1. 77Sc2O3-23MgO glass (mol%): ML-r²SCAN (remark: a learned potential made the glass) form. energy -3.38 eV per atom
2. a-B0.8Hf0.2O1.37N0.15/monolayer WSe2 gate stack: ML-r²SCAN with hybrid band edges (remark: a learned potential made the glass; this method failed a lab check) conduction band offset (B0.8Hf0.2O1.37N0.15 relative to WSe2) 2.13 eV
3. Ta2Ag2Te3SeO14 (010) surface (Cc), from the bulk band edges: ML-r²SCAN+rVV10 valence band maximum below the vacuum level 6.54 eV
4. LaAlZnTe2S2 (Pm): an ML model of an optimally tuned hybrid with spin-orbit coupling predicted energy band gap 2.13 eV
5. VSeO4·3H2O (P213): ML-HSE06 predicted energy band gap 4.34 eV
6. MgBe3TeSe3 (Pmn21): ML-r²SCAN ion-clamped dielectric constant (r²SCAN) 5.52
7. Ge28Sb9Ta6Te57 glass: ML-HSE06 (remark: a learned potential made the glass) predicted energy gap excluding band tails 1.27 eV
8. Pa2IrS6 (P21/c): ML-r²SCAN K0 90 GPa